Estimates, from a fitted model

Columns: ML-estimated Debye temperature θ_D [K]; ML-estimated Young's modulus [GPa]
Cs3Ba6Ta5S20 = 185, 36.9
GeKLu$_{0.25}$Tb$_{0.75}$ = 218, 49.0
TiMo = 348, 131
Mo$_{3}$Sb = 373, 257
CsSi6 = 414, 121
Pnnm PtSb$_{1.3}$Ge$_{0.7}$ = 271, 146
Ce$_{2}$RuMg$_{8}$ = 275, 66
LaNZr$_{3}$ = 276, 132
Ni2Lu2Sn = 244, 112
DyNi0.7104Pt0.0296Bi1.76 = 184, 80
Zr$_{15}$Cr$_{6}$Si$_{13}$Co$_{6}$ = 463, 247
Gd$_{3}$Au = 159, 51
YSi$_{2}$Sn$_{4}$Rh = 271, 100
CeSi$_{3}$Mo = 366, 196
TaAl2 = 417, 224
AlSiS$_{3}$ = 325, 60
Ce$_{3}$Ni$_{23}$P$_{11}$ = 403, 197
C2/m Al5TlS8 = 277, 44.5
Ge$_{2}$Os = 383, 242
Cr5As2 = 394, 161
P-3m1 Sr$_{0.08}$Ca$_{0.92}$Zn$_{2}$As$_{2}$ = 315, 91
BaCo2Sb2 = 247, 83
Li$_{0.88}$Nb$_{3}$O$_{0.61}$Rb$_{3.39}$ = 137, 17.8
Ima2 TaRuGe = 277, 235